Predictions of a model fitted to DFT for possibly hypothetical materials.

With ML-r2SCAN+rVV10, we obtain for Cs<sub>4</sub>At<sub>2</sub>H<sub>9</sub>Au<sub>3</sub> (310) in P4/mbm a surface energy of 0.26 J/m2.
With ML-r2SCANh, we obtain for Ag<sub>2</sub>GaBTe<sub>4</sub> in C2/c an electronic permittivity of 9.2.
Calculations on Rb<sub>2</sub>Ba<sub>2</sub>Na<sub>2</sub>CeCrBr<sub>14</sub> in P4<sub>2</sub>/n with ML-r2SCAN+U+rVV10 yield a hole mass of 16.4 m_e.
With ML-r2SCAN+rVV10 with HSE06 band edges, we obtain for monolayer SnO on Au(111) (remark: this method failed a lab check) an electron barrier of 1.49 eV.
With ML-HSE06, we obtain for RaNbVO6 in Pmc21 a predicted band gap of 3.74 eV.
Calculations on F on O's site in BaCd6CuC8O24 in R-3m with ML-HSE06 (remark: further charges may be stable) yield a transition level above valence band (0/-1) of 2.88 eV.
With ML-r²SCAN, we obtain for a dilute Cu impurity in Cr in Im-3m a heat of solution from its element of 0.90 eV.
With ML-r2SCANh, we obtain for ZnMnGeO<sub>4</sub> in Pnma a static dielectric constant of 10.7.
Calculations on V<sub>2</sub>Bi<sub>3</sub>Pd<sub>2</sub>Se in C2 with ML-PBEsol + spin-orbit coupling yield a resistivity at 300 K of 129 μΩ cm.
With ML-r2SCAN, quasi-harmonic to first order, we obtain for Ba<sub>3</sub>Be<sub>3</sub>Al<sub>7</sub>Ga<sub>3</sub>O<sub>21</sub> in I-4 a mean linear thermal expansion at 300 K by r2SCAN of 5.3 10⁻⁶/K.
Calculations on BaSnN<sub>2</sub> in I-42d with ML-r²SCAN yield a bulk modulus of 86 GPa.
Calculations on TiTa(PO<sub>4</sub>)<sub>3</sub> in R3c with ML-r²SCAN (remark: without LO-TO splitting) yield a highest zone-center phonon of 1294 cm-1.